Formula	Symmetry	Functional	Elastic modulus [GPa]
RbVUO6	P21/c	ML-r2SCAN+U	46.8
Ti6Zn3Co2Bi3P4	P4mm	ML-r²SCAN	114
Cu₃GeTe₄	No. 215	ML-r²SCAN	53
ThCe₃ZnSr₃As₈	No. 166	ML-r2SCAN+rVV10	87
La4ScN4	C2/m	ML-r²SCAN	133
Be₂Rh₃Pr	No. 62	ML-r²SCAN	155
V2CrCo3	Pmna	ML-r²SCAN	238
Fe₈O₁₃	No. 12	ML-r²SCAN	158
GaCu₆O₈Cl	No. 225	ML-r²SCAN	145
Ir₃Ni₄Y₄Si	No. 187	ML-r²SCAN	123
AgPd₂HfCo₂	No. 123	ML-r²SCAN	167
GaPtBa₂	No. 38	ML-r2SCAN+rVV10	24.4